Estimates from a network trained on simulations for real and hypothetical materials.

crystal, space group, method, result
FeLaBiGaO6, No. 7, ML-r²SCAN+U, equivalent Debye temperature for the first phonon frequency moment 576 K
Ag4MgSr, No. 216, ML-r2SCAN meta-GGA, electronic DOS g(E_F) 0.475 per eV per atom